ML-r2SCAN on a learned potential's paths gives F vacancy migration in BaAsF5 (P-1) (ion charge: -1, path: the easiest) a migration energy ΔEm of 0.16 eV.
ML-r2SCAN on a learned potential's paths gives S vacancy migration in WV6Se11S3 (R3) (ion charge: -2, path: the easiest) a migration energy ΔEm of 2.05 eV.
ML-HSE06 on a learned potential's paths predicts that diffusion of interstitial Mg in ordered inverse spinel magnesium orthotitanate (ion charge: 2, path: the easiest) has a migration energy ΔEm of 0.23 eV.
ML-r2SCAN on a learned potential's paths predicts that O migration by the vacancy mechanism in AlNbO4 (Pbcn) (charge: -2, path: the easiest) has a migration energy ΔEm of 1.17 eV.
ML-r2SCAN on a learned potential's paths predicts that diffusion of interstitial Rh in CuRh3 (Pm-3m) (path: the easiest) has a migration energy ΔEm of 0.49 eV.
ML-r2SCAN on a learned potential's paths predicts that Mg vacancy migration in MgSe (magnesium selenide) (F-43m) (ion charge: 2, path: the easiest) has a migration energy ΔEm of 0.77 eV.
ML-r2SCAN on a learned potential's paths predicts that diffusion of interstitial Cu in Cr4CuGeO8 (Pm) (path: the easiest) has a migration energy ΔEm of 0.23 eV.
ML-r2SCAN on a learned potential's paths gives diffusion of interstitial As in TaAs (tantalum arsenide) (I41md) (path: the easiest) a migration energy ΔEm of 0.91 eV.
ML-HSE06 on a learned potential's paths gives As migration by the vacancy mechanism in KAsO2 (Cc) (charge: 2, path: the easiest) a migration energy ΔEm of 0.78 eV.
ML-r2SCAN on a learned potential's paths gives Rh vacancy migration in RhZr (Cmcm) (path: the easiest) a migration energy ΔEm of 1.50 eV.
ML-r2SCAN on a learned potential's paths gives diffusion of interstitial Zn in CdZn2Se3 (Fdd2) (ion charge: 2, path: the easiest) a migration energy ΔEm of 0.62 eV.
ML-HSE06 on a learned potential's paths gives La vacancy migration in LaVO4 (lanthanum vanadate) (I41/amd) (ion charge: 3, path: the easiest) a migration energy ΔEm of 1.92 eV.
ML-HSE06 on a learned potential's paths predicts that diffusion of interstitial Te in Hg3ZnTeSe3 (P42/mnm) (path: the easiest) has a migration energy ΔEm of 0.26 eV.
ML-HSE06 on a learned potential's paths gives Ni migration by the interstitial mechanism in NiZrO3 (R-3) (charge: 2, path: the easiest) a migration energy ΔEm of 2.30 eV.
ML-r2SCAN on a learned potential's paths gives Sr vacancy migration in SrSi4O9 (P321) (ion charge: 2, path: the easiest) a migration energy ΔEm of 2.12 eV.
ML-r2SCAN on a learned potential's paths predicts that diffusion of interstitial Y in YC (yttrium monocarbide) (Pnma) (path: the easiest) has a migration energy ΔEm of 0.67 eV.
ML-HSE06 on a learned potential's paths predicts that O vacancy migration in NaAlO2 (sodium aluminate) (Cm) (ion charge: -2, path: the easiest) has a migration energy ΔEm of 0.94 eV.
ML-HSE06 on a learned potential's paths predicts that O vacancy migration in AlInO3 (Pm-3m) (ion charge: -2, path: the easiest) has a migration energy ΔEm of 0.74 eV.
ML-r2SCAN on a learned potential's paths predicts that Ni vacancy migration in SnNi3 (P63/mmc) (path: the easiest) has a migration energy ΔEm of 1.11 eV.
ML-r2SCAN on a learned potential's paths gives Hf vacancy migration in AgPdHf (P4/nmm) (path: the easiest) a migration energy ΔEm of 1.78 eV.
ML-r2SCAN on a learned potential's paths predicts that diffusion of interstitial In in In2Mg3Se6 (P-3m1) (ion charge: 2, path: the easiest) has a migration energy ΔEm of 0.72 eV.
ML-r2SCAN on a learned potential's paths predicts that Co migration by the vacancy mechanism in Co3Si (Pm-3n) (path: the easiest) has a migration energy ΔEm of 0.93 eV.
ML-r2SCAN on a learned potential's paths gives diffusion of interstitial Sn in Sn5Rh3Y2 (Cmc21) (path: the easiest) a migration energy ΔEm of 0.40 eV.
ML-r2SCAN on a learned potential's paths gives diffusion of interstitial O in InAgY4O (Cmcm) (path: the easiest) a migration energy ΔEm of 1.36 eV.
ML-r2SCAN on a learned potential's paths gives O vacancy migration in HgZr42La3O9 (P-31c) (path: the easiest) a migration energy ΔEm of 2.36 eV.
ML-HSE06 on a learned potential's paths predicts that O migration by the vacancy mechanism in Y2Mg4Ge2O11 (P3) (charge: -2, path: the easiest) has a migration energy ΔEm of 0.76 eV.
ML-r2SCAN+rVV10 on a learned potential's paths predicts that diffusion of interstitial O in Ga3TaZr2Te2O6 (Amm2) (path: the easiest) has a migration energy ΔEm of 1.01 eV.
ML-HSE06 on a learned potential's paths gives Al vacancy migration in ordered Al0.75Ga0.25P (P-43m) (ion charge: 3, path: the easiest) a migration energy ΔEm of 1.79 eV.
ML-HSE06 on a learned potential's paths predicts that diffusion of interstitial Be in BeS (beryllium sulfide) (F-43m) (ion charge: 2, path: the easiest) has a migration energy ΔEm of 0.78 eV.
ML-r2SCAN on a learned potential's paths predicts that Zn vacancy migration in Al4ZnPd5 (P4/mmm) (path: the easiest) has a migration energy ΔEm of 0.88 eV.
ML-r2SCAN on a learned potential's paths gives O migration by the vacancy mechanism in Ta2O5 (C2/c) (charge: -2, path: the easiest) a migration energy ΔEm of 1.32 eV.
ML-r2SCAN on a learned potential's paths predicts that diffusion of interstitial Rh in FeRhHo (Cmcm) (path: the easiest) has a migration energy ΔEm of 0.64 eV.